Machine-learning estimates, not calculations

Formula & Theory & Work of interfacial separation [J/m²] \\
\hline
hexagonal vanadium diboride (10-11) on orthorhombic zirconium pentatelluride (010) & ML-r²SCAN+rVV10 & 0.7 \\
Im-3m V(111) on Fm-3m Al(100) & ML-r²SCAN+rVV10 & 3.8 \\